V2AgAl in P21/m
functional: ML-r²SCAN
colour CIELAB (L*): 78.9

Y6AuMg in P4/mmm, #123
functional: ML-r²SCAN
colour CIELAB (L*): 78.1

TiNb2 in P-3m1
functional: ML-r²SCAN
colour CIELAB (L*): 78.2

Ta2B2Ru6Pt in I4, #79
functional: ML-r²SCAN
colour CIELAB (L*): 79.7

Au2ScAl in I4/mmm, #139
functional: ML-r²SCAN
colour CIELAB (L*): 82.4

Ca8GeAs8Pd4Au3 in P-6m2, #187
functional: ML-r²SCAN
colour CIELAB (L*): 69.0

Sr7Ni3Sn4Bi3Pt2 in Immm
functional: ML-r²SCAN
colour CIELAB (L*): 72.7

Ta9Nb2InGa3Sn2 in Cmmm, #65
functional: ML-r²SCAN
colour CIELAB (L*): 77.2

Fe4CoSn in P4/mmm, #123
functional: ML-r²SCAN
colour CIELAB (L*): 79.0

AgCu3Zn4 in P4/mmm, #123
functional: ML-r²SCAN
colour CIELAB (L*): 84.9

YbNiAl in P-62m, #189
functional: ML-r²SCAN
colour CIELAB (L*): 80.0

Rh2Ga3Ca4 in C2/m, #12
functional: ML-r²SCAN
colour CIELAB (L*): 76.8

V3Rh2Pt in P4/mmm, #123
functional: ML-r²SCAN
colour CIELAB (L*): 84.0

La2ScMgN in P4/mmm
functional: ML-r²SCAN
colour CIELAB (L*): 78.0

Cr3CN in Pm-3m, #221
functional: ML-r²SCAN
colour CIELAB (L*): 77.9

Sr4CaNb3S12 in Im-3m, #229
functional: ML-r²SCAN
colour CIELAB (L*): 63.4